Predictions of a model fitted to DFT for known or invented materials (not calculations)

Calculations on PdNi6Ca3B2 (R-3m, no. 166) with ML-DFT (r2SCAN) yield an energy of formation of -0.37 eV/atom.

Calculations on HfNi3O5 (P3, no. 143) with ML-r²SCAN+U yield an energy of formation of -2.03 eV/atom.

With ML-r²SCAN+rVV10, we obtain for CuZnF5 (C2/c) an energy of formation of -2.02 eV/atom.

Calculations on Rh2In2O7 (Fd-3m, no. 227) with ML-DFT (r2SCAN) yield an energy of formation of -1.32 eV/atom.

Calculations on Pb2Pd2Sr (C2/m, no. 12) with ML-DFT (r2SCAN) yield an energy of formation of -0.53 eV/atom.

With ML-DFT (r2SCAN), we obtain for IrCrSi2 (Pm-3m, no. 221) an energy of formation of -0.32 eV/atom.

With ML-r²SCAN+U, we obtain for Ti15Gd15CuPO48 (P-3m1, no. 164) an energy of formation of -3.49 eV/atom.

Calculations on Cd14Ge2Te9Se9 (R-3c, no. 167) with ML-r²SCAN+rVV10 yield an energy of formation of -0.48 eV/atom.

Calculations on V4NbTa3O20 (P1, no. 1) with ML-r²SCAN+rVV10 yield an energy of formation of -2.80 eV/atom.

With ML-r²SCAN+U, we obtain for PuBa2LiO6 (F-43m, no. 216) an energy of formation of -2.79 eV/atom.

With ML-DFT (r2SCAN), we obtain for Na2Cu2SbClF3 (Cm) an energy of formation of -1.80 eV/atom.

Calculations on Pd5Fe6Mn9Mg20 (Pmmm, no. 47) with ML-DFT (r2SCAN) yield an energy of formation of -0.08 eV/atom.